Values estimated by a neural network for possibly hypothetical materials:

| Compound | Functional | Result |
|---|---|---|
| tetragonal LuVO4(100)/hexagonal MoTe2(0001) heterostructure | ML-r²SCAN+rVV10 with HSE06 band edges | valence-band edge of LuVO4 above that of MoTe2 -3.45 eV |
| tetragonal OsAl2(001)/tetragonal SnF4(001) heterostructure | ML-r²SCAN+rVV10 with HSE06 band edges | valence-band edge of OsAl2 above that of SnF4 4.85 eV |
| HfO2(001) [Pbca]/tetragonal CuGaTe2(110) heterostructure | ML-r²SCAN+rVV10 with HSE06 band edges | valence-band edge of HfO2 above that of CuGaTe2 -3.92 eV |
| trigonal SnSe2(0001)/monoclinic ScTaO4(010) heterostructure | ML-r²SCAN+rVV10 with HSE06 band edges | valence-band edge of SnSe2 above that of ScTaO4 1.40 eV |
| rhombohedral Al2O3(11-23)/tetragonal InGaP2(112) [zincblende (110)] heterostructure | ML-r²SCAN+rVV10 with HSE06 band edges | valence-band edge of Al2O3 above that of InGaP2 -2.96 eV |
| tetragonal AlInP2(112) [zincblende (110)]/tetragonal Ca4As2O(001) heterostructure | ML-r²SCAN+rVV10 with HSE06 band edges | valence-band edge of AlInP2 above that of Ca4As2O -0.40 eV |
| hexagonal CaIn2P2(0001)/tetragonal CuGaSe2(103) heterostructure | ML-r²SCAN+rVV10 with HSE06 band edges | valence-band edge of CaIn2P2 above that of CuGaSe2 0.53 eV |
| P4/nmm LiOH(001) on Fd-3m Si(100) | ML-r²SCAN+rVV10 with HSE06 band edges | valence-band edge of LiOH above that of Si -1.54 eV |
| cubic Cu2O(110)/tetragonal K2PtCl4(201) heterostructure, coincidence cell 2 | ML-r²SCAN+rVV10 with HSE06 band edges | valence-band edge of Cu2O above that of K2PtCl4 1.66 eV |
| tetragonal InGaAs2(100) [zincblende (110)]/hexagonal BN(0001) heterostructure | ML-r²SCAN+rVV10 with HSE06 band edges | valence-band edge of InGaAs2 above that of BN 1.87 eV |
| trigonal CaCd2P2(10-11)/tetragonal LaOF(101) heterostructure, coincidence cell 4 | ML-r²SCAN+rVV10 with HSE06 band edges | valence-band edge of CaCd2P2 above that of LaOF 3.20 eV |
| cubic RbBr(100)/cubic Sc2O3(110) heterostructure | ML-r²SCAN+rVV10 with HSE06 band edges | valence-band edge of RbBr above that of Sc2O3 -0.35 eV |
| cubic ZnGa2O4(111)/trigonal Li2ZrF6(10-11) heterostructure | ML-r²SCAN+rVV10 with HSE06 band edges | valence-band edge of ZnGa2O4 above that of Li2ZrF6 4.42 eV |
| Im-3 IrP3(100) on Pnma BiCuS2(001) | ML-r²SCAN+rVV10 with HSE06 band edges | valence-band edge of IrP3 above that of BiCuS2 1.37 eV |
| Fm-3m MgSe(100) on P41212 TeO2(100) | ML-r²SCAN+rVV10 with HSE06 band edges | valence-band edge of MgSe above that of TeO2 1.87 eV |
| rhombohedral AlF3(11-20)/cubic BN(110) heterostructure | ML-r²SCAN+rVV10 with HSE06 band edges | valence-band edge of AlF3 above that of BN -5.05 eV |
| orthorhombic Pb2OClF(111)/tetragonal Ba4Sb2O(001) heterostructure | ML-r²SCAN+rVV10 with HSE06 band edges | valence-band edge of Pb2OClF above that of Ba4Sb2O -2.85 eV |
| tetragonal CuAlS2(110)/tetragonal CdAs2(110) heterostructure | ML-r²SCAN+rVV10 with HSE06 band edges | valence-band edge of CuAlS2 above that of CdAs2 -0.76 eV |
| cubic NaBr(110)/cubic Cs2TeCl6(110) heterostructure | ML-r²SCAN+rVV10 with HSE06 band edges | valence-band edge of NaBr above that of Cs2TeCl6 0.02 eV |
| cubic Li2Te(110)/cubic C(110) heterostructure, coincidence cell 2 | ML-r²SCAN+rVV10 with HSE06 band edges | valence-band edge of Li2Te above that of C -0.21 eV |
| tetragonal Li2CN2(101)/cubic Ge(110) heterostructure, coincidence cell 2 | ML-r²SCAN+rVV10 with HSE06 band edges | valence-band edge of Li2CN2 above that of Ge -2.18 eV |
| cubic ZnGa2O4(100)/monoclinic Ga2O3(100) heterostructure, coincidence cell 2 | ML-r²SCAN+rVV10 with HSE06 band edges | valence-band edge of ZnGa2O4 above that of Ga2O3 -1.12 eV |
| cubic NaCl(110)/hexagonal Al5C3N(0001) heterostructure | ML-r²SCAN+rVV10 with HSE06 band edges | valence-band edge of NaCl above that of Al5C3N -3.22 eV |
| cubic ScNiSb(110)/hexagonal WSe2(0001) heterostructure | ML-r²SCAN+rVV10 with HSE06 band edges | valence-band edge of ScNiSb above that of WSe2 0.97 eV |
| C2/m BiSe2(100) on P21/m HfS3(001) | ML-r²SCAN+rVV10 with HSE06 band edges | valence-band edge of BiSe2 above that of HfS3 1.16 eV |
| rhombohedral BaTiO3(11-20)/cubic Mg2Ge(110) heterostructure | ML-r²SCAN+rVV10 with HSE06 band edges | valence-band edge of BaTiO3 above that of Mg2Ge -3.60 eV |
| F-43m SiC(110) on F-43m GaAs(111)B, fit 2 | ML-r²SCAN+rVV10 with HSE06 band edges | valence-band edge of SiC above that of GaAs -1.01 eV |
| orthorhombic FeSe2(010)/orthorhombic GeS(100) heterostructure | ML-r²SCAN+rVV10 with HSE06 band edges | valence-band edge of FeSe2 above that of GeS -0.10 eV |
| orthorhombic GeAsSe(001)/tetragonal SnO2(100) heterostructure | ML-r²SCAN+rVV10 with HSE06 band edges | valence-band edge of GeAsSe above that of SnO2 2.55 eV |
| SiC(110) [F-43m]/tetragonal CuInS2(101) heterostructure | ML-r²SCAN+rVV10 with HSE06 band edges | valence-band edge of SiC above that of CuInS2 -0.79 eV |
| Fddd Sc2Se3(001) on R-3c AlF3(0001) | ML-r²SCAN+rVV10 with HSE06 band edges | valence-band edge of Sc2Se3 above that of AlF3 6.36 eV |
| cubic Rb2TeCl6(111)/hexagonal InGaO3(0001) heterostructure | ML-r²SCAN+rVV10 with HSE06 band edges | valence-band edge of Rb2TeCl6 above that of InGaO3 0.81 eV |